Crystal & Space group & System & Theory & Remark & (+1/0) charge transition level above the VBM [eV] \\
\hline
K3AsO3S & P2_1/m & substitutional F impurity at the O site (FO) & ML-r2SCAN with HSE06 band edges & further charges may be stable & 2.36 \\
Zn2CoO2N & Cmc2_1 & O-on-N antisite (ON) & ML-DD-RSH-CAM & further charges may be stable & 2.45 \\